# Learned estimates of DFT results (not first-principles results)

ML-DFT-r2SCAN gives Fe-Hf-Mg-Si glass (16 at.% Hf, 12 at.% Mg and 4 at.% Si, balance Fe) (remark: a learned potential made the glass) an average bond length of 2.719 Å. ML-r²SCAN with HSE06's shift gives amorphous Pb39Ir26S23La12 oxide (remark: a learned potential made the glass; this method failed a lab check) a RI at 633 nm of 2.076. ML-r²SCAN+rVV10 gives H₂O₆ThV₂ (space group P2₁, No. 4) an effective hole mass along the crystallographic c axis of 7.1 m0. ML-DFT-r2SCAN gives Ru₄Sc₃Ta (space group I4/mmm, No. 139) a ρ_0λ along the best axis of 10.9 ×10⁻¹⁶ Ω m². ML-DFT-r2SCAN gives Ag2PtSi2 (space group C2/m) an imaginary part of the dielectric function at 633 nm of 20.4. ML-DFT-r2SCAN gives GeHf₃Si₂ (space group Immm, No. 71) a density of states at the Fermi energy of 0.241 per eV per atom. ML-DFT-r2SCAN gives Ca4In2PdN4 (space group Pca21) a reflectivity (450 nm) of 30.0 %. ML-r²SCAN+U gives Y₂MnH₂₀C₁₃O₂₄ (space group P4/mmm, No. 123) a vibrational contribution to the free energy at 50 K of 178.0 meV atom⁻¹.